# Values estimated by a neural network (not first-principles results)

1L ZrSe2 supported on RuO2(110) by ML-r2SCAN+rVV10 with HSE06 band edges (remark: this method failed a lab check) -> n-SBH 0.57 eV
β-AlGaO3/β-Ga2O3 on β-Al0.5In0.25Ga1.25O3(−201) by an ML model of a dielectric-dependent hybrid with spin–orbit coupling (remark: this method failed a lab check) -> valence band offset (β-AlGaO3 relative to β-Ga2O3) -0.16 eV
a-Ge0.63As0.37 by ML-r2SCAN+D3 (remark: a learned potential made the glass) -> energy of formation (E_form) -0.07 eV/atom
BaSn4(NbO4)6 (space group R-3) by ML-r2SCAN -> electronic dielectric constant 3.99
SiAgGa (space group Pnma), (110) surface by ML-r2SCAN -> work function 4.39 eV
La2VPt3Si4 (space group P-4m2) by ML-r2SCAN+rVV10 -> predicted band gap E_g 0.00 eV
Rb2CaP4O12 (space group I-4) by ML-r2SCAN -> predicted band gap E_g 6.43 eV
InGaP2(110) with a LaH2 overlayer by ML-r2SCAN -> interface energy -0.80 J/m^2
La3Cu2In4 (space group C2/m) by ML-r2SCAN -> shear modulus of elasticity 33.3 GPa
Fm-3m NbN(100)/F-43m BeS(110) interface by ML-r2SCAN+rVV10 with HSE06 band edges (remark: this method failed a lab check) -> n-SBH 1.34 eV
Tl(0001) on ZnAl2O4(001) (spinel structure) by ML-r2SCAN+rVV10 with HSE06 band edges -> n-SBH 2.06 eV
CaSn2O5 (space group P-1) by ML-HSEsol -> predicted band gap E_g 3.55 eV
Pmmn Cu3Al(100)/Pnma SrCaSn(100) interface, fit 2 by ML-r2SCAN+rVV10 (remark: this method failed a lab check) -> W_sep 1.22 J/m^2
NaCd2Zn2P3 (space group R-3m) by ML-r2SCAN -> electronic dielectric constant 10.6
Zn3Cd9Rh4S18 (space group I-42m) by ML-HSE06, on the structure from r2SCAN+rVV10 -> HSE06 electronic dielectric constant 6.72
NbMoTc (space group Cmcm), (0 3 1)-oriented surface by ML-r2SCAN+rVV10 -> specific surface energy 3.41 J/m^2
SrZn2Cl6 (space group R3), (0001)-oriented surface by ML-r2SCAN+rVV10 -> ionization potential (IP) 8.01 eV
amorphous Be0.9In0.1O1.05 on GaN by ML-r2SCAN with hybrid band edges (remark: a learned potential made the glass; this method failed a lab check) -> conduction band offset (Be0.9In0.1O1.05 minus GaN) 1.50 eV
Y6Mn3Te8RhSe6 (space group C222) by ML-PBEsol with spin–orbit coupling -> resistivity ρ at 300 K 99 micro-ohm cm
Na2Ca4ScSbCl16 (space group P2/m) by ML-r2SCAN+rVV10 -> hole effective mass m_h* 6.5 m_0
zinc (Zn) (space group I4/mmm), Cu at infinite dilution by ML-r2SCAN -> solution energy relative to the elemental solute 0.14 eV
CsCdPuS3 (space group Cmcm) by ML-HSE06 -> predicted band gap E_g 2.39 eV
Ni(001)/B-terminated aluminium diboride-type ScB2(11−21) interface by ML-r2SCAN+rVV10 (remark: this method failed a lab check) -> W_sep 4.89 J/m^2
Ti12VSi3Ni8 (space group Immm) by ML-r2SCAN -> ħω_p 1.77 eV